Machine-learning estimates, not calculations

| crystal | case | functional | pairing energy (Fermi level at the host's own trapped hole's level, energy released on pairing) [eV] |
|---|---|---|---|
| rutile (TiO₂) | C–Cu defect pair (C(O)–Cuᵢ) | ML-HSE06 | -0.42 |